a-Al₂O₃-TeO₂-Bi₂O₃-Nb₂O₅ (34.7 mol% TeO₂, 14.9 mol% Bi₂O₃ and 14.9 mol% Nb₂O₅, balance Al₂O₃) | ML-r2SCAN+rVV10 (remark: a learned potential made the glass) | mass per unit volume: 5.15 g/cm3
CdCsAs (P42₁2), (100) surface | ML-r2SCAN+rVV10 | ionization potential: 2.39 eV
cubic zirconium nitride (100)/orthorhombic disilicon dinitride oxide (010) stack | ML-r2SCAN+rVV10 (remark: this method failed a lab check) | ideal work of separation: 2.29 J m⁻²
AuTl on amorphous HfO2 with 7 O/nm² between them | ML-r²SCAN (remark: a learned potential made the glass; this method failed a lab check) | metal gate effective work function: 5.60 eV
trimolybdenum silicide/gallium phosphide (110) Schottky junction | ML-r²SCAN | interface energy per unit area: 1.39 J m⁻²
graphite–ML platinum ditelluride interface | ML-r2SCAN+rVV10 with HSE06 band edges (remark: this method failed a lab check) | electron Schottky barrier: 0.63 eV
Im-3m Cs(110) on C2/c Ta6S(100) | ML-r2SCAN+rVV10 (remark: this method failed a lab check) | ideal work of separation: 0.90 J m⁻²
HfGaSe₃ (P-3m1), (10-12) surface, from the bulk band edges | ML-r²SCAN | ionization potential: 5.43 eV